Surrogate-model predictions

With ML-estimated r2SCAN+rVV10, we obtain for Pnma ZrGe(110) on R-3m B(11-20) (remark: this method failed a lab check: work of separation) a work of separation (WoS) of 2.6 J/m².
Calculations on Fm-3m ZrN(100) on I4/mcm Fe2B(001) with ML-estimated r2SCAN+rVV10 yield a work of separation (WoS) of 2.7 J/m².
With ML-estimated r2SCAN+rVV10, we obtain for a Ga (010) coating on IrO2 (101) (remark: this method has passed no lab check, and failed one on pairs that react) an interfacial cleavage energy of 3.2 J/m².
Calculations on a VN (100)/FeAl3Si2 (001) junction with ML-estimated r2SCAN+rVV10 yield a work of separation (WoS) of 2.5 J/m².
Calculations on Pnma IrSi(011) on P21 Te2O5(001) with ML-estimated r2SCAN+rVV10 (remark: this method failed a lab check: work of separation) yield a work of separation (WoS) of 1.5 J/m².
Calculations on La(111) on Ti-ended Ti2AlN(0001) (211 MAX structure) with ML-estimated r2SCAN+rVV10 (remark: this method has passed no lab check, and failed one on pairs that react) yield an interfacial cleavage energy of 2.9 J/m².
Calculations on P63/mmc Ta4AlC3(0001) on R3m InSe(0001) with ML-estimated r2SCAN+rVV10 (remark: this method failed a lab check: work of separation) yield a work of separation (WoS) of 1.6 J/m².
Calculations on a Pt (111) coating on Ta2O5 (110) with ML-estimated r2SCAN+rVV10 (remark: this method failed a lab check: a work of adhesion's change between two substrates) yield an interfacial cleavage energy of 1.2 J/m².
With ML-estimated r2SCAN+rVV10, we obtain for P63/mmc Sr(0001) on R-3m MoB2(10-11) a work of separation (WoS) of 2.7 J/m².
With ML-estimated r2SCAN+rVV10, we obtain for a PdCoO2 (0001)/TaSi2 (0001) junction a work of separation (WoS) of 5.7 J/m².
With ML-estimated r2SCAN+rVV10, we obtain for a Cu3Sn (100)/LaRh2 (110) junction a work of separation (WoS) of 2.6 J/m².
With ML-estimated r2SCAN+rVV10, we obtain for a LuMg (110)/CaNb2O6 (100) junction (remark: this method failed a lab check: work of separation) a work of separation (WoS) of 1.5 J/m².
Calculations on a MoSi2 (001)/ZrRu (111) junction with ML-estimated r2SCAN+rVV10 yield a work of separation (WoS) of 4.8 J/m².
With ML-estimated r2SCAN+rVV10, we obtain for La(001) on TiO2-ended BaTiO3(001) (cubic perovskite structure) (remark: this method failed a lab check: a work of adhesion's change between two substrates) an interfacial cleavage energy of 2.5 J/m².
With ML-estimated r2SCAN+rVV10, we obtain for a NiTe2 (0001)/RbTmO2 (10-11) junction (remark: this method failed a lab check: work of separation) a work of separation (WoS) of 0.4 J/m².
Calculations on P6/mmm TiB2(0001) on Pm-3m TiTc(100) with ML-estimated r2SCAN+rVV10 yield a work of separation (WoS) of 5.7 J/m².